- amorphous Nb-doped Al2O3 (9 cation % Nb): ML-r²SCAN+rVV10 (remark: a learned potential made the glass) E 158 GPa
- amorphous germanium-silicon-tellurium (23 at.% Ge, 9 at.% Si and 68 at.% Te): ML-r²SCAN+rVV10 (remark: a learned potential made the glass) E 20.2 GPa
- amorphous gallium-arsenic-selenium (5 at.% Ga, 11 at.% As and 84 at.% Se): ML-r²SCAN+rVV10 (remark: a learned potential made the glass) E 13.8 GPa
- a-Sr-Si-Zr-O (cation ratio Sr:Si:Zr = 49:44:7): ML-r²SCAN+rVV10 (remark: a learned potential made the glass) E 65 GPa
- amorphous Si74H26 at 1.802 g/cm³: ML-r²SCAN+rVV10 (remark: a learned potential made the glass) E 59 GPa
- amorphous germanium-silicon-tellurium (6 at.% Ge, 54 at.% Si and 40 at.% Te): ML-r²SCAN+rVV10 (remark: a learned potential made the glass) E 38.9 GPa
- amorphous In51Ag26Ga15Zn8 oxide: ML-r²SCAN+rVV10 (remark: a learned potential made the glass) E 92 GPa
- amorphous Si61Zr39 oxynitride with 33% N: ML-r²SCAN+rVV10 (remark: a learned potential made the glass) E 124 GPa
- amorphous Nb-doped TiO2 (24 cation % Nb): ML-r²SCAN+rVV10 (remark: a learned potential made the glass) E 109 GPa
- a-Hf-La-Sr-O (cation ratio Hf:La:Sr = 67:17:16): ML-r²SCAN+rVV10 (remark: a learned potential made the glass) E 110 GPa
- amorphous Ge27Sb17P22Te34: ML-r²SCAN+rVV10 (remark: a learned potential made the glass) E 30.9 GPa
- amorphous arsenic-antimony-selenium (6 at.% As, 19 at.% Sb and 75 at.% Se): ML-r²SCAN+rVV10 (remark: a learned potential made the glass) E 16.4 GPa
- amorphous Ta82N15Ni3: ML-r²SCAN (remark: a learned potential made the glass; the modulus is about 15% above a fully relaxed glass's) E 180 GPa
- amorphous arsenic-sulfur (33 at.% As and 67 at.% S): ML-r²SCAN+rVV10 (remark: a learned potential made the glass) E 13.0 GPa
- amorphous Y94W6 oxynitride with 58% N: ML-r²SCAN+rVV10 (remark: a learned potential made the glass) E 104 GPa
- a-Hf-La-Al-Ta-O (cation ratio Hf:La:Al:Ta = 36:25:22:17): ML-r²SCAN+rVV10 (remark: a learned potential made the glass) E 114 GPa
- amorphous antimony-tellurium-sulfur (21 at.% Sb, 60 at.% Te and 19 at.% S): ML-r²SCAN+rVV10 (remark: a learned potential made the glass) E 20.1 GPa
- a-Sn-Al-Si-O (cation ratio Sn:Al:Si = 62:22:16): ML-r²SCAN+rVV10 (remark: a learned potential made the glass) E 122 GPa
- a-ITZO (Zn:In:Sn = 65:26:9): ML-r²SCAN+rVV10 (remark: a learned potential made the glass) E 102 GPa
- amorphous zirconium-tellurium (69 at.% Zr and 31 at.% Te): ML-r²SCAN+rVV10 (remark: a learned potential made the glass) E 75 GPa
- a-Mg-Sn-Nb-Hf-O (cation ratio Mg:Sn:Nb:Hf = 75:20:3:2): ML-r²SCAN+rVV10 (remark: a learned potential made the glass) E 131 GPa
- amorphous germanium-arsenic-tellurium-selenium (1 at.% Ge, 4 at.% As, 7 at.% Te and 88 at.% Se): ML-r²SCAN+rVV10 (remark: a learned potential made the glass) E 12.4 GPa
- amorphous Ge43Ca41Te16 oxide: ML-r²SCAN+rVV10 (remark: a learned potential made the glass) E 63 GPa
- amorphous zirconium-tungsten-tantalum-boron alloy (74 at.% Zr, 6 at.% W, 3 at.% Ta and 17 at.% B): ML-r²SCAN (remark: a learned potential made the glass; the modulus is about 15% above a fully relaxed glass's) E 86 GPa
- a-La27.5B10.4Al4.5Y2.7O29.1N25.8: ML-r²SCAN+rVV10 (remark: a learned potential made the glass) E 76 GPa
- amorphous Zn69In25Si6 oxide: ML-r²SCAN+rVV10 (remark: a learned potential made the glass) E 95 GPa
- a-Hf33.1Mg5O43.3N18.6: ML-r²SCAN+rVV10 (remark: a learned potential made the glass) E 159 GPa
- amorphous Si70Al30 oxynitride with 10% N: ML-r²SCAN+rVV10 (remark: a learned potential made the glass) E 95 GPa
- a-Sn-Zr-In-O (cation ratio Sn:Zr:In = 73:25:2): ML-r²SCAN+rVV10 (remark: a learned potential made the glass) E 130 GPa
- a-(Al0.56Y0.44)2O3: ML-r²SCAN+rVV10 (remark: a learned potential made the glass) E 123 GPa
- amorphous Ag15Se59S26: ML-r²SCAN+rVV10 (remark: a learned potential made the glass) E 19.7 GPa
- amorphous Al63Si37 oxynitride with 33% N: ML-r²SCAN+rVV10 (remark: a learned potential made the glass) E 167 GPa